Machine-learning estimates, not calculations

Q: What does ML-r2SCAN give for Ta_int^+2 in SiC (space group P63mc) (4H)?
A: The kinetic barrier to long-range diffusion is 2.24 eV.